compound	space group	system	method	result
(0 0 1) Aurivillius-phase BBN surface	-	-	ML-r2SCAN meta-GGA	ionisation energy 5.51 eV
ScAg2Ga	Fm-3m	neutral Sc vacancy, Sc-rich	ML-r2SCAN meta-GGA	defect formation energy 1.38 eV